ML-hybrid DFT (HSE06) predicts that CaB2H8(111) [#70] (from the bulk band edges) has an ionization potential of 8.43 eV.
ML-r2SCAN+U gives the (11-20) surface of Fr2NaGaF6 [R-3m] (from the bulk band edges) an ionization potential of 8.32 eV.
ML-hybrid DFT (HSE06) gives RhInF6(10-11) [#148] (from the bulk band edges) an ionization potential of 8.61 eV.
ML-hybrid DFT (HSE06) gives BiCuBaSe3(2-14) [#1] (from the bulk band edges) an ionization potential of 4.86 eV.
ML-hybrid DFT (HSE06) gives Y3O3TeCl(11-23) [#160] (from the bulk band edges) an ionization potential of 4.20 eV.
ML-DFT (r2SCAN) gives C28H20N6(001) [#2] (from the bulk band edges) an ionization potential of 5.13 eV.
ML-hybrid DFT (HSE06) predicts that the (100) surface of FeS2 [Pnnm] (from the bulk band edges) has an ionization potential of 6.40 eV.
ML-DFT (r2SCAN) gives TiYKO4(201) [#2] (from the bulk band edges) an ionization potential of 6.10 eV.
ML-hybrid DFT (HSE06) predicts that Sc3NS3(001) [#62] (from the bulk band edges) has an ionization potential of 6.51 eV.
ML-hybrid DFT (HSE06) predicts that the (100) surface of Cs2MgSnS4 [C2] (from the bulk band edges) has an ionization potential of 6.18 eV.
ML-hybrid DFT (HSE06) gives CoKS2(0001) [#164] (from the bulk band edges) an ionization potential of 1.98 eV.
ML-hybrid DFT (HSE06) predicts that RuMgF6(10-1) [#2] (from the bulk band edges) has an ionization potential of 8.96 eV.
ML-hybrid DFT (HSE06) gives Np2LaCsO7(001) [#121] (from the bulk band edges) an ionization potential of 3.44 eV.
ML-r2SCAN+U predicts that the (100) surface of IrV3O9 [C2/c] (from the bulk band edges) has an ionization potential of 6.68 eV.
ML-hybrid DFT (HSE06) gives Ba2MnP2O8(010) [#14] (from the bulk band edges) an ionization potential of 5.77 eV.
ML-hybrid DFT (HSE06) predicts that the (311) surface of RbEu3F10 [Fm-3m] (from the bulk band edges) has an ionization potential of 8.95 eV.